Task: estimate the ML-r²SCAN+rVV10 result for a cubic CdS (110)/tetragonal TeO₂ (110) junction (remark: this method failed a lab check).
Answer: interface separation energy 0.45 J/m²

Task: estimate the ML-HSE06 hybrid DFT result for NaBa₃RuS₆ (space group No. 167).
Answer: predicted energy gap 1.29 eV

Q: What does ML-r²SCAN+rVV10 with HSE06 band edges give for fluorite-type NiSi₂ (111) on top of trigonal Si₃N₄ (10-10) (remark: this method failed a lab check)?
A: The Schottky barrier height for electrons is 3.99 eV.

Task: estimate the ML-r²SCAN+rVV10 with HSE06 band edges result for Rh (100)/ML SnO (remark: this method failed a lab check).
Answer: Schottky barrier height for electrons 2.08 eV